ML-r2SCAN predicts that Al7Ba2Ge in P-4m2, #115 has a plasma frequency of 4.19 eV.
ML-r2SCAN predicts that W3La on amorphous ZrO2 (remark: a learned potential made the glass) has a unrelaxed work of separation of 3.01 J/m².
ML-r²SCAN+rVV10 gives the (111) surface of Na8SnSb4 in Fd-3m an ionization potential of 3.10 eV.
ML-HSE06 gives a N_{O} center in silica in P3_221, #154 (remark: further charges may be stable) a transition level above valence band (0/-1) of 3.67 eV.
ML-r²SCAN+rVV10 predicts that Ba4P3 in I-43d, #220 has a plasma frequency of 1.61 eV.
ML-HSE06 with spin-orbit coupling where it matters, averaged at 300 K, over all directions gives TlBSe3 in Cc, #9 a mean hole mass in HSE06 of 0.94 mₑ.
ML-r2SCAN gives RuMnVGe in F-43m, #216 a plasma frequency of 1.46 eV.
ML-r2SCAN gives GeTaP3O12 in R3m, #160 a bulk modulus of 117 GPa.
ML-r2SCAN predicts that crystalline Mo3Ta on amorphous HfO2 (remark: a learned potential made the glass; this method failed a lab check) has an effective work function of 3.91 eV.
ML-r2SCAN predicts that Cu3NiMg4 in R-3m, #166 has a shear modulus of 39.7 GPa.
ML-r²SCAN+rVV10 predicts that HfO2-Ga2O3-La2O3 glass (molar ratio 86.4:8:5.7) (remark: a learned potential made the glass) has a Young's modulus of 135 GPa.
ML-r2SCAN gives ZrO2-Y2O3-HfO2-PbO glass (molar ratio 63.8:8.1:15.1:13) (remark: a learned potential made the glass) a static dielectric constant of 22.8.